A fitted model's guesses for materials that may not exist:

1. PrMg2In8Ni5 (P-4m2): ML-r²SCAN imaginary part of the dielectric constant at a wavelength of 633 nm 23.2